| compound | method | remark | electron barrier [eV] |
|---|---|---|---|
| Be4B/4H-SiC(000-1) contact | ML-r2SCAN with HSE06 band edges | this method failed a lab check | 1.95 |
| Ta2Ni/O-terminated diamond(110) contact | ML-r2SCAN with HSE06 band edges | this method failed a lab check | 3.04 |
| Ti3SiC2 on 3C-SiC(001) | ML-r2SCAN with HSE06 band edges | this method failed a lab check | 0.18 |
| MgRh/SiGe(001) contact | ML-r2SCAN with HSE06 band edges | this method failed a lab check | 0.70 |
| Ni2In3 on β-Ga2O3(001) | ML-r2SCAN with HSE06 band edges | this method failed a lab check | 0.96 |
| Ir/6H-SiC(000-1) contact | ML-r2SCAN with HSE06 band edges | this method failed a lab check | 0.89 |
| ScRu/AlP(001) contact | ML-r2SCAN with HSE06 band edges | this method failed a lab check | 0.41 |
| V5Si3/O-terminated diamond(001) contact | ML-r2SCAN with HSE06 band edges | this method failed a lab check | 3.19 |